P-6m2 LiPd(0001) on P-4m2 HgCdTe2(001) [zincblende (100)] was studied in ML-r²SCAN+rVV10 (remark: this method failed a lab check), where its ideal work of separation equals 1.45 J/m2.
amorphous 51.8Ta2O5·23.7Bi2O3·17.5TiO2·7ZnO was studied in ML-r2SCAN (remark: a learned potential made the glass), where its dielectric constant κ (static) equals 23.1.
Within ML-r²SCAN+rVV10 with HSE06 band edges, trigonal GeO$_{2}$(01$\bar{1}$1)/cubic AgBr(100) is found to have a VBO (GeO$_{2}$ − AgBr) of -2.79 eV.
a Nb$_{6}$C$_{5}$/ZnO(000$\bar{1}$) Schottky contact was studied in ML-r²SCAN with HSE06 band edges (remark: this method failed a lab check), where its n-SBH equals 0.12 eV.
Ba$_{4}$MgPt$_{2}$ in I$\bar{4}$2d was studied in ML-r2SCAN, where its intraband plasma frequency equals 1.62 eV.
Within ML-r²SCAN+rVV10 with HSE06 band edges, Ta(110) bonded to ZrO2-terminated cubic perovskite-structured BaZrO$_{3}$(001) is found to have an n-SBH of 0.88 eV.
Within ML-HSE06, amorphous As$_{8}$Sb$_{8}$Te$_{84}$ (remark: a learned potential made the glass) is found to have a predicted E$_{g}$ (without band tails) of 1.10 eV.
Within ML-DD-r²SCANH with spin-orbit coupling, Sc2WO6 in P321 is found to have a predicted VBM–CBM gap of 5.22 eV.